Estimated by a model fitted to DFT

zinc selenide, Va_Se-Te_Se pair; ML-predicted hybrid DFT (HSE06); E_bind (n-type limit, EF = Ec, isolated defects minus complex): 0.35 eV
m-zirconia, Na_Zr-Cd_Zr pair; surrogate hybrid DFT (HSE06); E_bind (neutral pair from neutral constituents, isolated defects minus complex): 1.33 eV
ferroelectric orthorhombic hafnium oxide, Va_Hf-Va_Hf pair; ML-hybrid DFT (HSE06); E_bind (Va_Hf[-1] + Va_Hf[0] ⇌ (Va_Hf–Va_Hf)[-1], isolated defects minus complex): 1.49 eV
4H-SiC in P63mc, C on Si's site next to interstitial K; estimated hybrid DFT (HSE06); E_bind (neutral pair from neutral constituents, isolated defects minus complex): 0.49 eV
θ-alumina, Ga_O-Ba_Al pair; estimated hybrid DFT (HSE06) (remark: shallow levels aren't counted); charge-state transition level (+2/0) referenced to the VBM: 3.24 eV
alpha-quartz silica in P3_221, No. 154, Si_O-Sc_Si pair; ML-hybrid DFT (HSE06) (remark: shallow levels aren't counted); charge-state transition level (-1/-2) referenced to the VBM: 6.07 eV
gallium arsenide, Ti_Ga-Mo_Ga pair; surrogate hybrid DFT (HSE06) (remark: shallow levels aren't counted); charge-state transition level (+2/+1) referenced to the VBM: 0.37 eV
cuprite (cuprous oxide), Ni_i-Ni_i pair; ML-hybrid DFT (HSE06); E_bind (p-type limit, EF = Ev, isolated defects minus complex): -0.57 eV
β-Ga2O3 in C2/m, Ca on Ga's site next to Mg on Ga's site; estimated hybrid DFT (HSE06); E_bind (Ca_Ga[-1] + Mg_Ga[-1] ⇌ (Ca_Ga–Mg_Ga)[-2], isolated defects minus complex): -0.47 eV
zircon-type hafnium silicate, diffusion of O-site Te via O vacancies, 2+ charge state; estimated hybrid DFT (HSE06); migration barrier: 3.57 eV
bixbyite indium oxide, W_In-Ti_In pair; ML-predicted hybrid DFT (HSE06) (remark: shallow levels aren't counted); charge-state transition level (+4/+3) referenced to the VBM: 2.37 eV
silicon, O_i-Co_i pair; estimated hybrid DFT (HSE06) (remark: shallow levels aren't counted); charge-state transition level (+1/0) under the CBM: 0.03 eV